None of the values below was calculated or measured; each is a machine-learned estimate of what the named method would yield. Some random noise has been added.

The binding energy (positive if they attract) (between neutral defects) obtained with ML-predicted hybrid DFT (HSE06) for a P–N defect pair (P$_\text{Ge}$–N$_\text{Si}$) in zinc-blende Si$_{0.5}$Ge$_{0.5}$ (alloy in an ordered configuration) is 1.3 eV.
In ML-predicted hybrid DFT (HSE06), the E_bind (neutral pair from neutral constituents, energy released on pairing) associated with the Pt interstitial paired with Br on the Ge site in zinc blende Si0.5Ge0.5 (alloy with ordered site occupancy) is 2.9 eV.
Evaluating the binding energy (positive if they attract) (between neutral defects) for Zr substituting for Si next to Fe substituting for Si in zinc-blende SiGe (ordered arrangement of the alloy atoms) with ML-predicted hybrid DFT (HSE06) gives 0.84 eV.
Next is a substitutional rhenium impurity at the germanium site next to a substitutional boron impurity at the germanium site (Re_Ge–B_Ge) in zinc-blende SiGe (atomically ordered alloy), where ML-predicted hybrid DFT (HSE06) puts the binding energy (positive if they attract) (between neutral defects) at about 0.4 eV.
